# Approximate values from a learned model for materials that may not exist (not first-principles results)

ML-rev-vdW-DF2 gives a (120) slab of orthorhombic La2AuIn3 in Pmm2 a work function Φ of 3.6 eV.

ML-r2SCAN+rVV10 predicts that amorphous Ba73Si16Ta11 oxide (remark: a learned potential made the glass) has a modulus of elasticity of 46 GPa.